PdS2 monolayer on a HfN(100) electrode was studied in ML-r2SCAN+rVV10, where its unrelaxed interfacial cleavage energy equals 3.61 J m-2.